| formula | theory | remark | hole barrier from the first layer into the second [eV] |
|---|---|---|---|
| LaAl0.5Sc0.5O3/Sr0.5Pb0.5ZrO3 on SrSnO3(001) | an ML model of a dielectric-dependent hybrid+SOC | this method failed a lab check | -0.88 |
| CaSn$_{0.25}$Ti$_{0.75}$O$_{3}$/PbTiO$_{3}$ heterojunction (substrate: LaAlO$_{3}$(001)) | an ML model of a dielectric-dependent hybrid+SOC | this method failed a lab check | -1.60 |
| SrSnO$_{3}$/K$_{0.5}$Na$_{0.5}$SbO$_{3}$ heterojunction (substrate: La$_{0.5}$Bi$_{0.5}$Sc$_{0.5}$Lu$_{0.5}$O$_{3}$(001)) | an ML model of a dielectric-dependent hybrid+SOC | this method failed a lab check | -0.20 |
| La$_{0.5}$Y$_{0.5}$ScO$_{3}$/SrGeO$_{3}$ heterojunction (substrate: PbZr$_{0.25}$Ti$_{0.75}$O$_{3}$(001)) | an ML model of a dielectric-dependent hybrid+SOC | this method failed a lab check | -0.06 |
| PbHf$_{0.75}$Sn$_{0.25}$O$_{3}$/Sr$_{0.5}$Ca$_{0.5}$HfO$_{3}$ heterojunction (substrate: LaInO$_{3}$(001)) | an ML model of a dielectric-dependent hybrid+SOC | this method failed a lab check | 1.04 |
| Ba0.5Sr0.5HfO3/BiAl0.25Sc0.75O3 on KTaO3(001) | an ML model of a dielectric-dependent hybrid+SOC | this method failed a lab check | -1.34 |
| K$_{0.5}$Na$_{0.5}$TaO$_{3}$/KTa$_{0.5}$Sb$_{0.5}$O$_{3}$ heterojunction (substrate: NdScO$_{3}$(001)) | an ML model of a dielectric-dependent hybrid+SOC | this method failed a lab check | 0.31 |
| β-Al0.75Ga1.25O3/β-Al1.25In0.5Ga0.25O3 on β-Al0.25Ga1.75O3(010) | an ML model of a dielectric-dependent hybrid+SOC | this method failed a lab check | 0.15 |
| PbZr$_{0.75}$Ti$_{0.25}$O$_{3}$/CaZr$_{0.5}$Ti$_{0.5}$O$_{3}$ heterojunction (substrate: PrScO$_{3}$(001)) | an ML model of a dielectric-dependent hybrid+SOC | this method failed a lab check | 1.11 |
| Ba0.5Ca0.5Hf0.25Sn0.75O3/CaZr0.25Ti0.75O3 on CaHfO3(001) | an ML model of a dielectric-dependent hybrid+SOC | this method failed a lab check | -0.63 |
| BaSnO$_{3}$/SrZr$_{0.25}$Hf$_{0.75}$O$_{3}$ heterojunction (substrate: Ba$_{0.5}$Sr$_{0.5}$TiO$_{3}$(001)) | an ML model of a dielectric-dependent hybrid+SOC | this method failed a lab check | -0.21 |
| Ba$_{0.5}$Pb$_{0.5}$TiO$_{3}$/LaIn$_{0.5}$Lu$_{0.5}$O$_{3}$ heterojunction (substrate: AgNbO$_{3}$(001)) | an ML model of a dielectric-dependent hybrid+SOC | this method failed a lab check | 0.50 |
| BiGaO$_{3}$/KTa$_{0.5}$Sb$_{0.5}$O$_{3}$ heterojunction (substrate: LaScO$_{3}$(001)) | an ML model of a dielectric-dependent hybrid+SOC | this method failed a lab check | 1.05 |
| NaSbO$_{3}$/La$_{0.5}$Bi$_{0.5}$ScO$_{3}$ heterojunction (substrate: KNbO$_{3}$(001)) | an ML model of a dielectric-dependent hybrid+SOC | this method failed a lab check | -1.38 |
| KNbO3/SrZr0.5Ge0.5O3 on LaYO3(001) | an ML model of a dielectric-dependent hybrid+SOC | this method failed a lab check | 0.58 |
| Sr0.5Pb0.5Ti0.75Ge0.25O3/Ba0.5Pb0.5TiO3 on PbSn0.75Ti0.25O3(001) | an ML model of a dielectric-dependent hybrid+SOC | this method failed a lab check | 0.03 |
| NaSbO$_{3}$/PbZr$_{0.25}$Ge$_{0.75}$O$_{3}$ heterojunction (substrate: KTa$_{0.75}$Sb$_{0.25}$O$_{3}$(001)) | an ML model of a dielectric-dependent hybrid+SOC | this method failed a lab check | -1.39 |
| β-AlGaO$_{3}$/β-AlIn$_{0.5}$Ga$_{0.5}$O$_{3}$ heterojunction (substrate: β-Al$_{0.75}$In$_{0.25}$GaO$_{3}$(001)) | an ML model of a dielectric-dependent hybrid+SOC | this method failed a lab check | -0.18 |
| SrZr$_{0.75}$Sn$_{0.25}$O$_{3}$/KNbO$_{3}$ heterojunction (substrate: KTa$_{0.5}$Nb$_{0.5}$O$_{3}$(001)) | an ML model of a dielectric-dependent hybrid+SOC | this method failed a lab check | -0.52 |
| K$_{0.5}$Na$_{0.5}$Ta$_{0.5}$Nb$_{0.5}$O$_{3}$/K$_{0.5}$Na$_{0.5}$NbO$_{3}$ heterojunction (substrate: BaSnO$_{3}$(001)) | an ML model of a dielectric-dependent hybrid+SOC | this method failed a lab check | -0.06 |
| β-Al$_{0.75}$In$_{0.5}$Ga$_{0.75}$O$_{3}$/β-In$_{0.25}$Ga$_{1.75}$O$_{3}$ heterojunction (substrate: β-In$_{0.5}$Ga$_{1.5}$O$_{3}$(001)) | an ML model of a dielectric-dependent hybrid+SOC | this method failed a lab check | 0.01 |
| β-Al1.25In0.5Ga0.25O3/β-Al1.25In0.25Ga0.5O3 on β-Ga2O3(010) | an ML model of a dielectric-dependent hybrid+SOC | this method failed a lab check | -0.01 |
| BiLuO$_{3}$/PbHf$_{0.25}$Sn$_{0.75}$O$_{3}$ heterojunction (substrate: PbHfO$_{3}$(001)) | an ML model of a dielectric-dependent hybrid+SOC | this method failed a lab check | 0.43 |
| β-In0.5Ga1.5O3/β-Al0.25Ga1.75O3 on β-AlIn0.5Ga0.5O3(001) | an ML model of a dielectric-dependent hybrid+SOC | this method failed a lab check | 0.04 |